formula  symmetry  case  theory  remark  result
orthorhombic CaGaIn4  Cmcm  -  ML-r²SCAN+rVV10  -  bulk modulus K 48 GPa
In0.1875Al0.8125As/Zn0.5625Cd0.4375S0.875Te0.125 on InP(110)  -  -  ML-HSE06 + SOC  this method failed a lab check  VBO (In0.1875Al0.8125As − Zn0.5625Cd0.4375S0.875Te0.125) 0.6 eV
V(110) coating on B-ended AlB2(0001)  -  -  ML-r²SCAN+rVV10  this method failed a lab check  interfacial work of separation 5.8 J m-2
monoclinic Be3CrMo2N6  Cm  -  ML-r²SCAN  -  estimated bandgap 0.7 eV
trigonal Ac4Y4Hf12N5  P-3m1  -  ML-r²SCAN  -  elastic shear modulus 54 GPa
monoclinic Ca2BN  C2/m  -  ML-r²SCAN  -  bulk resistivity at room temperature 23 uOhm cm
Er2SiO5  P21/c  (011) surface, from the bulk band edges  ML-HSE  4f levels left out  valence band maximum below the vacuum level 7.7 eV
monoclinic ZrTe3(001)/orthorhombic V2B3(111) interface  -  -  ML-r²SCAN+rVV10  this method failed a lab check  interfacial work of separation 1.1 J m-2
monoclinic MgAl2SiO6  Cm  -  ML-HSE  -  estimated bandgap 6.1 eV
Ir(001) coating on TiO2-ended SrTiO3(001)  -  -  ML-r²SCAN+rVV10 with HSE06 band edges  -  Schottky barrier Φn 0.7 eV
orthorhombic Sr3Ga2N4  Pnna  (001) surface, from the bulk band edges  ML-r²SCAN  -  valence band maximum below the vacuum level 2.6 eV
orthorhombic ordered ZnSe0.8S0.2  Immm  -  ML-HSE  -  estimated bandgap 1.1 eV